Machine-learning estimates for known or invented materials:

Q: What does ML-HSE06 with spin–orbit coupling give for the Si1−xGex (x = 0.5)/MgS1−xTex (x = 0.0625) heterojunction, pseudomorphic on In0.32Ga0.68As(110) (remark: this method failed a lab check)?
A: The electron barrier from the first layer into the second is 0.62 eV.

Task: estimate the ML-r2SCAN meta-GGA result for MoSiB glass (atomic ratio Mo:Si:B = 7:82:11) (remark: a learned potential made the glass).
Answer: formation energy 0.27 eV/atom